Surrogate-model predictions

With surrogate HSE06, we obtain for N-site Cl adjacent to Ga-site Y in GaN an association energy for Fermi energy at mid-gap (positive means attraction) of 0.13 eV.

With ML-predicted HSE06, we obtain for Hf-site Nb adjacent to Hf-site Re in monoclinic HfO₂ (space group P2₁/c) an association energy for (Nb_Hf–Re_Hf)•• from Nb_Hf• + Re_Hf• (positive means attraction) of -0.13 eV.

With estimated HSE06, we obtain for Co on C's site next to interstitial O in 4H-SiC (space group P63mc) (remark: shallow levels aren't counted) an ε(+/0) − E_v of 1.63 eV.

With ML-predicted HSE06, we obtain for Na on Al's site next to interstitial O in α-Al2O3 (space group R-3c) an association energy for (Na_Al–Oᵢ)•• from Na_Al• + Oᵢ• (positive means attraction) of 1.32 eV.